# Neural-network predictions for materials that may not exist

At the ML-r2SCAN meta-GGA level, the Y-Hf-Au compound YHfAu₆ [No. 25] shows a plasmonic quality −ε1/ε2 at 633 nm of 0.26. According to ML-r2SCAN meta-GGA, Ba₆ScGa₂Os₂Pd₂ [No. 189] has an interband ε2 (3 eV) of 10.6. At the ML-r2SCAN meta-GGA level, TaNb5Ni6 [Immm] shows a permittivity at 633 nm (ε1) of -8.0. According to ML-r2SCAN meta-GGA, the La-Mg-Sc compound La₆Mg₃Sc₅ [No. 225] has a rms Fermi velocity of 2.05 ×10⁵ m/s.